Neural-network predictions for possibly hypothetical materials:

Calculations on a largely disordered BeTi gate on a-ZrO2, with 2 O/nm² at the interface with ML-r²SCAN (remark: a learned potential made the glass; this method failed a lab check) yield an eWF of 3.61 eV.
Calculations on crystalline HfTiC2 on amorphous SiO2 with ML-r²SCAN (remark: a learned potential made the glass; this method failed a lab check) yield an eWF of 4.47 eV.